ML-r2SCAN+rVV10 predicts that the (11-24) surface plane of tungsten molybdenum selenide (W<sub>2</sub>MoSe<sub>6</sub>) in P-6m2, hexagonal (from the bulk band edges) has an electron affinity of 3.97 eV.
ML-HSE06 predicts that the (10-12) surface plane of AsBiO<sub>6</sub>Ru in P-31c, trigonal (from the bulk band edges) has an electron affinity of 4.71 eV.
ML-r²SCAN gives the (110) surface plane of magnesium tantalum nitride (Mg<sub>2</sub>TaN<sub>3</sub>) in Cmc2<sub>1</sub>, orthorhombic (from the bulk band edges) an electron affinity of 1.24 eV.
ML-r²SCAN gives the (001) surface plane of rubidium cadmium oxide (RbCdO) in I4/mmm, tetragonal (from the bulk band edges) an electron affinity of 1.78 eV.
ML-r²SCAN gives the (01-11) surface plane of magnesium zinc oxide (MgZn<sub>2</sub>O<sub>3</sub>) in P-3m1, trigonal (from the bulk band edges) an electron affinity of 2.53 eV.
ML-r²SCAN predicts that the (10-11) surface plane of rubidium silver titanium fluoride (RbAgTiF<sub>6</sub>) in P312, trigonal (from the bulk band edges) has an electron affinity of 3.73 eV.
ML-r2SCAN+U gives the (101) surface plane of neodymium molybdenum oxide (NdMoO<sub>3</sub>) in Pnma, orthorhombic (from the bulk band edges) (remark: 4f levels left out) an electron affinity of 1.15 eV.
ML-r2SCAN+rVV10 gives the (001) surface plane of B<sub>2</sub>BaGeS<sub>3</sub>Se<sub>3</sub>Te in P-1, triclinic (from the bulk band edges) an electron affinity of 4.10 eV.
ML-r²SCAN predicts that the (130) surface plane of thallium indium fluoride (TlInF<sub>4</sub>) in P2<sub>1</sub>/m, monoclinic (from the bulk band edges) has an electron affinity of 3.34 eV.
ML-r2SCAN+U predicts that the (100) surface plane of Al<sub>2</sub>Mg<sub>3</sub>MnO<sub>8</sub> in C2/m, monoclinic (from the bulk band edges) has an electron affinity of 5.08 eV.
ML-HSE06 predicts that the (110) surface plane of calcium zirconium oxide (Ca<sub>2</sub>ZrO<sub>4</sub>) in Pbam, orthorhombic (from the bulk band edges) has an electron affinity of -0.38 eV.
ML-r2SCAN+U predicts that the (001) surface of Be2CrSbO6 in P21/c (from the bulk band edges) has an electron affinity of 3.62 eV.
ML-HSE06 gives the (121̄) surface of CdVTaNO₈ in Pm (from the bulk band edges) an electron affinity of 4.66 eV.
ML-r²SCAN predicts that the (103) surface plane of AgCdCuSe<sub>4</sub>Si in I-4, tetragonal (from the bulk band edges) has an electron affinity of 4.71 eV.
ML-r²SCAN gives the (010) surface of K3Al2Cu3P4 in C2/c (from the bulk band edges) an electron affinity of 1.96 eV.
ML-r2SCAN+rVV10 predicts that the (100) surface plane of CH<sub>5</sub>B<sub>9</sub>F<sub>5</sub>Cs in P4/nmm, tetragonal (from the bulk band edges) has an electron affinity of 2.00 eV.